Neural-network predictions:

When Ga dissolved in Pt at 850 K is calculated with ML-DFT-r2SCAN, the free energy change per solute atom on segregation from the bulk to grain boundaries is -0.1 eV.

We ran ML-DFT-r2SCAN on Rh dissolved in Pd at 500 K and found that its free energy change per solute atom on segregation from the bulk to grain boundaries is -0.1 eV.